Neural-network predictions for known or invented materials (not simulated directly).

At the ML-r²SCAN+rVV10 with HSE06 band edges level, cubic hafnium dodecaboride (110) on top of orthorhombic iron diphosphide (010) (remark: this method failed a lab check) shows an electron barrier of 0.34 eV. At the ML model of a dielectric-dependent hybrid with spin–orbit coupling level, LaAlO3/Na0.5Ag0.5TaO3 on AgSbO3(001) (remark: this method failed a lab check) shows a hole barrier from the first layer into the second of -0.47 eV.